To the reader: each result here is what a machine-learned model estimates the named functional would give, not a calculation or measurement. Some random noise has been added.

ML-r2SCAN+rVV10 predicts the work of separation after relaxation for a film of Ag(111) on NiGe(111) with an amount of Cl equivalent to 3/4 ML at the interface (remark: this method has passed no lab check, and failed one on pairs that react) to be 1.30 J/m2.
Result for the Mg(0001)/TiB(210) junction incorporating H at a coverage of 0.56 ML (remark: this method has passed no lab check, and failed one on pairs that react), ML-r2SCAN+rVV10 level, work of separation after relaxation: 1.6 J/m2.
If you need the relaxed separation work for an interface holding 1.43 ML of Cl between Bi(0001) and La₂O₃(0001) (remark: not checked against measurements), ML-r2SCAN meta-GGA gives 0.5 J/m2.
Entry for Pb(001) bonded to NiSi(011) with H at 7.1 atoms per nm² in between (remark: this method has passed no lab check, and failed one on pairs that react): ML-r2SCAN+rVV10 relaxed separation work = about 0.8 J/m2.
When In(101) bonded to RuB₂(210) with S impurities at 6.8e14 cm⁻² in between (remark: not checked against measurements) is treated with ML-r2SCAN meta-GGA, the relaxed separation energy per unit area is about 0.4 J/m2.
In the ML-r2SCAN meta-GGA description of Al(001) on MgB₂(101̄1) with O at a dose of 1.0e15 cm^-2 between them (remark: not checked against measurements), the relaxed work of separation is 1.24 J/m2.
The impurity-modified work of separation that ML-r2SCAN+rVV10 assigns to the Mo(110)/Sr-ended SrHfO₃(101) interface with 3.0e14 O atoms per square centimetre (remark: this method failed a lab check: a work of adhesion's change between two substrates) is 1.0 J/m2.
